Estimated by a model fitted to DFT

Crystal	Space group	System	Method	Remark	Result
4H-SiC	-	nearest-neighbor pair of a F_i interstitial and a tellurium atom occupying a carbon site	surrogate HSE06	shallow levels aren't counted	thermodynamic +1/-1 level above the valence band 2.8 eV
diamond cubic Si	Fd-3m	Cu atom at an interstitial site beside a Se_Si substitution	ML-HSE06	shallow levels aren't counted	energy of the +2/+1 transition above the valence band top 0.11 eV
α-Al2O3	-	Mg on Al's site next to W on Al's site	estimated HSE06	shallow levels aren't counted	-1/-2 level relative to the VBM 7.02 eV
monoclinic HfO2	-	interstitial Li atom adjacent to Li at a site normally held by Hf	ML-HSE06	-	binding energy associated with Li_Hf(0) + Li_i(+1) → Li_Hf–Li_i(+1) 0.87 eV
monoclinic ZrO2	P21/c	fluorine on the oxygen site next to a Be_i interstitial	ML-HSE06	-	binding energy (positive if they attract) (F_O(0) + Be_i(-1) → F_O–Be_i(-1)) 0.61 eV
SiO2	P3221	Fe_i with charge 0, α-quartz	ML-HSE06	-	activation energy for migration 0.25 eV